Surrogate-model predictions

surrogate HSE06 gives the Be_Hf-Mg_Hf pair in monoclinic HfO2 (P21/c) a complex binding energy with E_F at mid-gap of -0.53 eV.

ML-estimated HSE06 gives carbon on the silicon site paired with cadmium replacing a carbon atom in 4H-SiC a binding energy (positive if they attract) (C_Si(0) + Cd_C(-1) → C_Si–Cd_C(-1)) of 2.14 eV.